- amorphous Si55Zr23Mg22 oxide: ML-r²SCAN+rVV10 (remark: a learned potential made the glass) density 3.22 g/cm³
- YAgSn [P6₃mc, No. 186]: ML-DFT (PBEsol) phonon-limited resistivity at 300 K 28.6 μΩ cm
- amorphous Sb₃₂P₄Se₆₄: ML-r²SCAN with HSE06's shift (remark: a learned potential made the glass; this method failed a lab check) estimated Tauc gap 1.35 eV
- Ca₂Bi₂S₅ (112̄0) surface [P3̄m1, No. 164]: ML-r²SCAN+rVV10 ionization energy 5.13 eV
- film of PdZn on In₂AsP(110): ML-r²SCAN with HSE06 band edges (remark: this method failed a lab check) electron barrier -0.05 eV
- Sc₄BTe₃ [Cmmm, No. 65]: ML-r2SCAN meta-GGA estimated band gap 0.00 eV
- Co₁₆Al₁₅B [Cmmm, No. 65]: ML-r2SCAN meta-GGA estimated band gap 0.00 eV
- Sr₀.₅Ca₀.₅Zr₀.₇₅Ti₀.₂₅O₃/Sr₀.₅Pb₀.₅TiO₃ heterostructure on SrTiO₃(001): an ML model of a dielectric-dependent hybrid with spin–orbit coupling (remark: this method failed a lab check) hole barrier from the first layer into the second -1.47 eV
- Rh9Ir2Pt [P4/mmm]: ML-r2SCAN meta-GGA formation energy 0.00 eV per atom
- amorphous Ti₄₅N₅H₅₀ (mass density 1.900 g cm⁻³): ML-r²SCAN+rVV10 (remark: a learned potential made the glass) formation energy -0.54 eV/atom
- Fm-3m PbS(100) on Fm-3m KBr(100): ML-r²SCAN+rVV10 with HSE06 band edges valence offset (film less substrate) 2.68 eV
- Y₂GaAs₂ [C2/m, No. 12]: ML-r2SCAN meta-GGA estimated band gap 0.00 eV
- Ni₂BiSe (101̄4) surface [P6₃/mmc, No. 194]: ML-r2SCAN meta-GGA surface energy 0.53 J/m²
- crystalline Ti₃Tl/a-HfO₂, interfacial oxygen 4.5 nm⁻²: ML-r2SCAN meta-GGA (remark: a learned potential made the glass) unrelaxed work of separation 3.48 J/m²
- ZnBa₃F₈ [F4̄3m, No. 216]: ML-r²SCAN+rVV10 formation energy -3.74 eV per atom
- KSrIrH6 [F-43m], interstitial H: ML-HSE06 hybrid DFT (remark: further charges may be stable) transition level above valence band (+1/0) 3.11 eV